Rough figures, taken from calculations and perturbed at random.

Approximate r²SCAN puts the E_c(AlAs) - E_c(GaAs) for the interface between AlAs and the GaAs(001) substrate at about 0.30 eV.
With approximate HSE, the E(impurity in GaAs) − E(impurity in Ge) for F as an interstitial at the interface of GaAs on Ge(001) (1.55×10¹⁴ per cm²) is about -0.24 eV.
The table lists the approximate r2SCAN+rVV10 with HSE06 band edges E_v(bottom layer) - E_v(top layer) for PbI2 on WSeTe (remark: this method failed a lab check: barrier for holes) as 2.09 eV.
[approximate r²SCAN] The 3D migration barrier for vacancy-mediated C diffusion on the O sublattice in α-quartz silica (P3221, trigonal, net charge 0, unpaired electrons: 2) (remark: The r2SCAN search in the smaller supercell gave a path whose top lies 0.2 eV above this path's highest saddle in that same cell) is 3.9 eV.
The approximate r²SCAN value of the (0/4-) transition level above the valence band for F on O's site next to P on Si's site in HfSiO4 (I41/amd) is about 4.7 eV.
Estimated E_v(film) - E_v(substrate) for SrBiO3(010) [P21/c] with a NaHF2(01-12) [R-3m] overlayer (approximate r2SCAN+rVV10 with HSE06 band edges): -4.51 eV.
This section concerns Fm-3m KI(100) on P4/nmm WO3(001), whose E_c(film) - E_c(substrate) in approximate r2SCAN+rVV10 with HSE06 band edges is about 5.1 eV.
At the approximate r²SCAN level, the interstitial site energy in the bulk-like region of Ge, referenced to the main interfacial site for the Cl interstitial at the interface between GaAs and the Ge(110) substrate (1.46×10¹⁴ per cm²) is about 0.4 eV.
Density functional theory with approximate r²SCAN puts the segregation energy at the most favorable site for Be in Cu at 400 K at -0.8 eV.
For interstitial Pd (Pd_i) diffusion in zircon-type ZrSiO4 (I41/amd, tetragonal, net charge 0), approximate r²SCAN gives the upper bound on the 3D migration barrier as 2.5 eV.
In the case of vacancy-mediated Zn diffusion on the Mo sublattice in bcc molybdenum (Im-3m, cubic), the E_b (solute–vacancy, positive = attractive) from approximate r²SCAN is about 0.2 eV.
If you need the 3D migration barrier for interstitial Au (Au_i) diffusion in bixbyite scandia (Ia-3, cubic, singly positive), approximate HSE gives 0.77 eV.
Going by approximate r²SCAN, the (1 0 0) in-plane migration barrier (upper bound) for vacancy-mediated Hf diffusion on the Zr sublattice in monoclinic zirconium dioxide (P21/c, monoclinic, net charge -4) should be about 2.71 eV.
Going by approximate HSE, the pair binding energy (neutral pair from neutral constituents, energy cost of separating the pair) for W on the Hf site next to La on the Zr site in ordered Hf0.5Zr0.5O2 (Pc, monoclinic, an ordered alloy) should be 2.93 eV.
